Machine-learning estimates, not calculations

compound; space group; system; method; result
cuprite (Cu2O); -; nearest-neighbor pair of a V_Cu vacancy and a F_O substitution; ML-HSE06; binding energy associated with F_O(+1) + v_Cu(-1) → F_O–v_Cu(0) 1.35 eV
2H-MoS2; -; Ga on Mo's site next to Mo on S's site; estimated HSE06; complex binding energy, Ga_Mo(0) + Mo_S(+1) → Ga_Mo–Mo_S(+1) 1.4 eV
4H-SiC; -; complex of tungsten on the silicon site and an extra, interstitial copper atom; ML-estimated HSE06; charge-conserving binding energy for W_Si(0) + Cu_i(+1) → W_Si–Cu_i(+1) 0.74 eV
monoclinic ZrO2; P21/c; Lu on Zr's site next to Te on O's site; surrogate HSE06; binding energy when E_F lies at the host's own trapped hole's level 1.14 eV
InGaZnO4; P2/m; 1NN complex of W occupying one Ga site with a single Ti atom replacing In, an ordered alloy; ML-estimated HSE06; binding energy (positive if they attract) (Ti_In(+1) + W_Ga(+1) → Ti_In–W_Ga(+2)) -0.21 eV
bixbyite Sc2O3; -; Cr atom at an interstitial site beside a S atom occupying an O site; surrogate HSE06; binding energy (positive if they attract) (S_O(0) + Cr_i(+3) → S_O–Cr_i(+3)) 0.46 eV
zinc-blende GaP; -; F-on-P substitution with substitutional Se on the P site as its nearest neighbour; surrogate HSE06; E_B (neutral) 1.06 eV
wurtzite GaN; P63mc; complex of Br substituting for N and an extra, interstitial Na atom; ML-estimated HSE06; charge-conserving binding energy for Br_N(0) + Na_i(+1) → Br_N–Na_i(+1) 0.18 eV
β-Ga2O3; -; manganese atom occupying a gallium site next to a nickel atom at an interstitial site; ML-HSE06; defect-pair binding energy for Mn_Ga(0) + Ni_i(+1) → Mn_Ga–Ni_i(+1) 0.83 eV
bixbyite In2O3; Ia-3; Sr_In-Y_In pair; estimated HSE06; pair binding energy at total charge 0 0.08 eV
low quartz (SiO2); -; interstitial Cu next to interstitial K; ML-estimated HSE06; complex binding energy for total charge -2 0.01 eV
monoclinic HfO2; -; Be on Hf's site next to Ca on Hf's site; ML-HSE06; fixed-charge binding energy for Be_Hf(+1) + Ca_Hf(0) → Be_Hf–Ca_Hf(+1) 1.53 eV
alpha-Ge; -; complex of substitutional As on the Ge sublattice and a Cl atom at an interstitial site; ML-HSE06; binding energy (positive if they attract) (As_Ge(+1) + Cl_i(+1) → As_Ge–Cl_i(+2)) -0.15 eV
2H-WS2; P63/mmc; complex of C at a W site and a Se atom occupying a S site; surrogate HSE06; neutral-state association energy 0.14 eV
zinc-blende ZnSe; -; complex of an indium atom occupying a zinc site and a cobalt atom at an interstitial site; ML-predicted HSE06; binding energy (attraction positive) for In_Zn(+1) + Co_i(0) + e⁻ → In_Zn–Co_i(0) 0.19 eV
rutile TiO2; P42/mnm; complex of the Mn interstitial and the V_O defect at nearest-neighbour separation; ML-predicted HSE06; charge-conserving binding energy for v_O(+2) + Mn_i(+2) → v_O–Mn_i(+4) 0.19 eV
wurtzite ZnO; P63mc; complex of substitutional Li on the Zn sublattice and a Cr atom at an interstitial site; ML-estimated HSE06; energy gain upon Li_Zn(-1) + Cr_i(+1) → Li_Zn–Cr_i(0) 1.08 eV
alpha-Al2O3; -; Be replacing an Al atom next to a Li atom occupying an Al site; estimated HSE06; binding energy for E_F pinned at mid-gap -0.94 eV
cubic diamond (C); -; first-neighbour pair formed by an extra F atom between lattice sites and the Be_i defect; ML-predicted HSE06; fixed-charge binding energy for Be_i(+1) + F_i(-1) → Be_i–F_i(0) 1.92 eV
tetragonal SrTiO3; I4/mcm; substitutional Al on the Ti sublattice next to Ga replacing an O atom; estimated HSE06; fixed-charge binding energy (q = 0) 0.56 eV
hexagonal La2O3; P-3m1; Ca_La-Na_i pair; ML-estimated HSE06; binding energy of the pair in charge state 0 0.42 eV
fluorite CeO2; -; Ga_Ce-Sr_Ce complex; estimated HSE06; binding energy (positive if they attract) (between neutral defects) 1.14 eV
beta-Si3N4; P63/m; V_N defect next to one Ta atom in place of a host Si atom; ML-predicted HSE06; defect-pair binding energy for Ta_Si(-1) + v_N(-1) → Ta_Si–v_N(-2) 3.44 eV
Hf0.5Zr0.5O2 in hafnia's polar orthorhombic form, with Hf and Zr in alternate (001) planes; -; Cu on Hf's site next to Y on Zr's site; ML-predicted HSE06; defect-pair binding energy for Cu_Hf(+1) + Y_Zr(0) → Cu_Hf–Y_Zr(+1) 1.01 eV
zinc-blende GaAs; F-43m; complex of the Te-on-As substitution and a single F interstitial at nearest-neighbour separation; ML-predicted HSE06; binding energy in the neutral charge state 1.69 eV
bixbyite Y2O3; -; complex of the W-on-Y substitution and a single Sc atom replacing Y at nearest-neighbour separation; ML-predicted HSE06; charge-neutral pair binding energy 0.17 eV
zircon, ZrSiO4; -; fluorine replacing an oxygen atom next to yttrium in place of one zirconium atom; surrogate HSE06; binding energy for F_O(+1) + Y_Zr(-1) → F_O–Y_Zr(0) 0.6 eV
CuAu-type InGaAs2; -; Mo_In-Na_i complex, an ordered alloy; estimated HSE06; E_B (neutral) 0.11 eV
zinc-blende ZnTe; -; nearest-neighbor pair of Si in place of one Zn atom and C at a Te site; ML-HSE06; energy lowering upon pairing, C_Te(-2) + Si_Zn(0) → C_Te–Si_Zn(-2) 0.6 eV
Si2N2O; Cmc21; complex of Cd on the Si sublattice and a single Ti atom replacing Si at nearest-neighbour separation; ML-HSE06; binding energy (positive if they attract) (Cd_Si(+1) + Ti_Si(0) → Cd_Si–Ti_Si(+1)) 0.45 eV
wurtzite AlN; -; complex of one S atom in place of a host N atom and substitutional C on the Al site at nearest-neighbour separation; estimated HSE06; binding energy (positive if they attract) (Fermi level at the conduction band's bottom) 3.55 eV
silicon; -; O_Si-Cr_i complex; surrogate HSE06; association energy for O_Si(0) + Cr_i(+1) → O_Si–Cr_i(+1) 1.35 eV